Estimates for ideal, clean interfaces

[surrogate r2SCAN+rVV10] monoclinic TaSb2(20-1) deposited on tetragonal Ni3P(110): work of separation = 1.83 J/m²
[surrogate r2SCAN+rVV10] Hf(0001) in contact with ReB2(10−10) (rhenium diboride type) (remark: this method has passed no lab check, and failed one on pairs that react): work of separation = 5.47 J/m²
[surrogate r2SCAN+rVV10] Fm-3m YH2(111) on I4/mmm Ba2ZrO4(110) (remark: this method failed a lab check: work of separation): work of separation = 0.88 J/m²
[surrogate r2SCAN+rVV10] tetragonal Sr2Nb5O9(001) deposited on hexagonal Zr3Al3C5(0001): work of separation = 1.73 J/m²
[surrogate r2SCAN+rVV10] D03 Fe3Al(111) deposited on tetragonal AgYTe2(101) (remark: this method failed a lab check: work of separation): work of separation = 1.46 J/m²
[surrogate r2SCAN+rVV10] Ce(111) in contact with RuB2(210) (ruthenium diboride type) (remark: this method has passed no lab check, and failed one on pairs that react): work of separation = 3.69 J/m²
[surrogate r2SCAN+rVV10] defect chalcopyrite ZnIn2Se4(100) deposited on tetragonal Ba2ZrO4(001): work of separation = 0.26 J/m²
[surrogate r2SCAN+rVV10] cubic ZrB12(111) deposited on tetragonal CoGa3(111): work of separation = 2.85 J/m²